Surrogate-model predictions

formula	theory	remark	interface separation energy [J/m^2]
hexagonal LaZn$_5$ (0001) deposited on hexagonal SrPd$_5$ (0001)	ML-r2SCAN+rVV10	-	4.2
bcc Nb (110) deposited on tetragonal Ga$_2$Te$_5$ (100)	ML-r2SCAN+rVV10	this method failed a lab check: work of separation	2.3
cubic C (110) deposited on orthorhombic Sr$_2$PdO$_3$ (001)	ML-r2SCAN+rVV10	-	0.7
P21/m Pt6Si5(001) on P4/nmm ZrSiSe(001)	ML-r2SCAN+rVV10	-	0.9